Surrogate-model predictions

Compound & Symmetry & Case & Functional & Fixed-charge binding energy (q = -1) [eV] \\
\hline
diamond cubic Si & Fd-3m & C_Si-Pd_Si complex & ML-HSE06 & 0.52 \\